# Surrogate-model predictions for materials that may not exist (not calculations)

When CdS/In0.375Al0.625As0.6875P0.3125, coherently strained to (001)-oriented In0.125Al0.875As is calculated with ML-HSE06+SOC (remark: this method failed a lab check), the barrier height for holes going from the first layer to the second layer is -1.03 eV. When GaAs1−xSbx (x = 0.25)/GaSb, coherently strained to (001)-oriented InP is calculated with ML-HSE06+SOC (remark: this method failed a lab check), the barrier height for holes going from the first layer to the second layer is -0.51 eV. When AlAs0.3125Sb0.6875/Zn0.5Cd0.5Se on InP(001) is calculated with ML-HSE06+SOC (remark: this method failed a lab check), the barrier height for holes going from the first layer to the second layer is 1.18 eV. We ran ML-HSE06+SOC on InxGa1−xAs (x = 0.875)/In0.5Al0.25Ga0.25As0.3125P0.6875, coherently strained to (001)-oriented InP (remark: this method failed a lab check) and found that its barrier height for holes going from the first layer to the second layer is 0.41 eV.